ML-r²SCAN+U predicts that CoTm2TeO8 (space group P21/m) (remark: without LO-TO splitting) has a highest-frequency Γ mode without LO–TO splitting of 781 cm⁻¹.
ML-DFT-r2SCAN gives CsPbSn (space group I-42m, No. 121) (remark: without LO-TO splitting) a highest-frequency Γ mode without LO–TO splitting of 162 cm⁻¹.
ML-DFT-r2SCAN predicts that inverse spinel MgGa2O4 (space group P4_122, No. 91) (remark: without LO-TO splitting) has a highest-frequency Γ mode without LO–TO splitting of 728 cm⁻¹.
ML-r²SCAN+U gives Ba2Sr2CuMo2PO12 (space group P-1) (remark: without LO-TO splitting) a highest-frequency Γ mode without LO–TO splitting of 990 cm⁻¹.
ML-PBE0 predicts that LuZn3Zr3Cl21 (space group P4212) (remark: without LO-TO splitting) has a highest-frequency Γ mode without LO–TO splitting of 377 cm⁻¹.
ML-DFT-r2SCAN predicts that NpCr2Si2 (space group I4/mmm) (remark: without LO-TO splitting) has a highest-frequency Γ mode without LO–TO splitting of 371 cm⁻¹.
ML-r²SCANh predicts that Li8Sc2SiCO13 (space group Pm, No. 6) (remark: without LO-TO splitting) has a highest-frequency Γ mode without LO–TO splitting of 1449 cm⁻¹.
ML-DFT-HSE06 gives SbPS5 (space group P2_12_12_1, No. 19) (remark: without LO-TO splitting) a highest-frequency Γ mode without LO–TO splitting of 612 cm⁻¹.
ML-DFT-r2SCAN predicts that MgSc2Se4 (space group Fd-3m) (remark: without LO-TO splitting) has a highest-frequency Γ mode without LO–TO splitting of 313 cm⁻¹.
ML-DFT-r2SCAN gives Ta2TiIr8Rh (space group Fmmm) (remark: without LO-TO splitting) a highest-frequency Γ mode without LO–TO splitting of 252 cm⁻¹.
ML-r²SCANh gives Ta2TiTl2WO9 (space group Pmc2_1, No. 26) (remark: without LO-TO splitting) a highest-frequency Γ mode without LO–TO splitting of 864 cm⁻¹.
ML-DFT-r2SCAN predicts that SrNi(OH)4·H2O (space group P-1, No. 2) (remark: without LO-TO splitting) has a highest-frequency Γ mode without LO–TO splitting of 3775 cm⁻¹.
ML-DFT-r2SCAN gives Hf3O3N2 (space group Cmc2_1, No. 36) (remark: without LO-TO splitting) a highest-frequency Γ mode without LO–TO splitting of 803 cm⁻¹.
ML-DFT-r2SCAN gives Ba4ZrTiPb2O12 (space group Pm, No. 6) (remark: without LO-TO splitting) a highest-frequency Γ mode without LO–TO splitting of 731 cm⁻¹.
ML-r²SCAN+rVV10 predicts that SbSeI (space group C2/m, No. 12) (remark: without LO-TO splitting) has a highest-frequency Γ mode without LO–TO splitting of 216 cm⁻¹.
ML-DFT-r2SCAN gives Ca4IrO6 (space group R-3c, No. 167) (remark: without LO-TO splitting) a highest-frequency Γ mode without LO–TO splitting of 631 cm⁻¹.